Within ML-r²SCAN+U, AlFe3Sb2(PO4)6 (P1) is found to have a bulk modulus K of 55 GPa.
hexagonal Y5Ti5Pd3Pt2 (P-62m) was studied in ML-r2SCAN meta-GGA, where its electrical resistivity at 300 K equals 148 uOhm cm.
PtS2 monolayer/Os(10-10) was studied in ML-r²SCAN+rVV10, where its work of separation without relaxation equals 2.99 J/m2.
Within ML-r²SCAN+rVV10, trigonal Cd3In2Se6 (P3m1) is found to have an enthalpy of formation of -0.65 eV per atom.
Within ML-r²SCAN+rVV10, a (0 0 1)-oriented monoclinic Na2ThTe3 surface (C2/m) (from the bulk band edges) is found to have an E_vac − E_VBM of 4.10 eV.
TaI2Cl2 (Immm) was studied in ML-r²SCAN+rVV10, where its r2SCAN-BTE orientationally averaged lattice thermal conductivity at 300 K in the isotopically pure limit equals 2.31 W/(m·K).
Within ML-r²SCAN+rVV10 with HSE06 band edges, Fm-3m LiBr(100) on I41/amd HfSiO4(100) is found to have a valence band step from the substrate to the film of 1.78 eV.
orthorhombic VP3Ir2O14 (Pnma) was studied in ML-r²SCAN+rVV10, where its bulk modulus K equals 83 GPa.
Within ML-r²SCAN with HSE06 band edges, Mo2B on GaAs(110) (remark: this method failed a lab check) is found to have an electron Schottky barrier of 0.47 eV.
Within ML-HSE06 with spin–orbit coupling, the junction between InGaAs (In content 50%) and Al0.625Ga0.375As0.5Sb0.5, (001) orientation, at the in-plane lattice constant of InP (remark: this method failed a lab check) is found to have a conduction band step from the first layer to the second layer of 1.01 eV.
a film of crystalline Hf3WN4 on Al2O3, with 2 O/nm² at the interface was studied in ML-r2SCAN meta-GGA (remark: a learned potential made the glass; this method failed a lab check), where its Φm,eff equals 4.03 eV.
Within ML-HSE06 hybrid DFT, Sr6Al3Re3Rh4O24 (P31m) is found to have an estimated bandgap of 0.80 eV.
La10Al3Ga (P63mc) was studied in ML-DFT-LDA, where its modulus of rigidity equals 18.0 GPa.
S and Ho on each other's sites in trigonal Ho2TeS2 (P-3m1) (charge: 0) was studied in ML-r²SCAN+rVV10, where its defect formation energy E_form of a closely spaced antisite pair equals 8.16 eV.
Within ML-HSE06 hybrid DFT, scheelite ErAsO4 is found to have an enthalpy of formation of -2.50 eV per atom.
Within ML-r2SCAN meta-GGA, a (0001)-oriented rhombohedral Hf7Cu4Sn2Pb2C3 surface (R-3m) is found to have an E_vac − EF of 4.74 eV.
Within ML-r²SCAN+rVV10 with HSE06 band edges, a cubic PrCd(100)/orthorhombic Si2N2O(110) stack (remark: this method failed a lab check; 4f levels left out) is found to have an electron Schottky barrier of 3.05 eV.
Within ML-r²SCAN+rVV10, trigonal Sn3Bi2N6 (P-3m1) is found to have an enthalpy of formation of 0.19 eV per atom.
MgCd2S3 (Imm2) was studied in ML-r²SCAN+rVV10, where its r2SCAN-BTE orientationally averaged lattice thermal conductivity at 300 K in the isotopically pure limit equals 8.4 W/(m·K).
Within ML-r²SCAN+rVV10 with HSE06 band edges, monoclinic SrAl4O7(100) covered by rhombohedral KNdTe2(10-11) (remark: 4f levels left out) is found to have a valence band step from the substrate to the film of 2.67 eV.
Within ML-PBE0, triclinic SrHf15O31 (P1) is found to have an optical permittivity ε_opt of 4.11.
Within ML-r²SCAN with HSE06 band edges, the PtSb/Si(001) interface (remark: this method failed a lab check) is found to have an electron Schottky barrier of 0.71 eV.
Within ML-r2SCAN meta-GGA, Al0.64Y0.19Zr0.17Ox glass (remark: a learned potential made the glass) is found to have a static relative permittivity of 13.0.
a Lu0.8La0.2O1.29N0.14/GaN gate stack was studied in ML-r²SCAN with hybrid band edges (remark: a learned potential made the glass; this method failed a lab check), where its conduction band step from the semiconductor to the insulator equals 1.33 eV.
Zr3Ga4Al5 (Pmmm) was studied in ML-r2SCAN meta-GGA, where its bulk modulus K equals 108 GPa.
Within ML-r²SCAN+rVV10, WSe2 monolayer/Au(111) is found to have a work of separation without relaxation of 0.62 J/m2.
triclinic La2W2Cl3O8 (P1) was studied in ML-r2SCAN meta-GGA, where its mh* equals 9.4 m0.
rhombohedral Th2Ag3Ru (R-3m) was studied in ML-r2SCAN meta-GGA, where its enthalpy of formation equals -0.20 eV per atom.
monoclinic RbBaVF6 (Cm) was studied in ML-r²SCAN+U, where its CBM effective mass equals 42 m0.
Within ML-r²SCAN+rVV10, V and S on each other's sites in monoclinic V2S5 (divanadium pentasulfide) (C2/m) (charge: 0) is found to have a defect formation energy E_form of a closely spaced antisite pair of 3.26 eV.
Within ML-r²SCAN+rVV10, SnS monolayer/Ta(111) is found to have a work of separation without relaxation of 5.29 J/m2.
Within ML-r²SCAN and r²SCAN+rVV10, monoclinic Ba2SiAs2 (P2_1/c) is found to have an optical permittivity ε_opt of 9.5.